Estimates for ideal, clean interfaces

InN (10-10) [P6_3mc]/ZnWO4 (110) [P2/c] junction by ML-r2SCAN+rVV10 → work of separation 2.25 J/m²
Ni2Si (101) [Pnma]/Ba2Bi2O5 (10-1) [P2_1/c] junction by ML-r2SCAN+rVV10 (remark: this method failed a lab check: work of separation) → work of separation 1.2 J/m²
Pm-3m RuAl(100) on Pm-3n V3Sb(110) by ML-r2SCAN+rVV10 → work of separation 6.91 J/m²
NaRhO2 (0001) [R-3m]/NbBO4 (100) [I4_1/amd] junction by ML-r2SCAN+rVV10 → work of separation 1.33 J/m²
Re (10-10) [P6_3/mmc]/NbTe4 (110) [P4/mcc] junction by ML-r2SCAN+rVV10 → work of separation 2.16 J/m²
Ti5Se4 (100) [I4/m]/Ta2Se (001) [P4/nmm] junction by ML-r2SCAN+rVV10 → work of separation 0.46 J/m²
PtTe (0001) [R-3m]/NbN (10-12) [P-6m2] junction by ML-r2SCAN+rVV10 → work of separation 2.12 J/m²
Pm-3m TmTl(110) on Fm-3m CaS(100) by ML-r2SCAN+rVV10 (remark: this method failed a lab check: work of separation) → work of separation 0.79 J/m²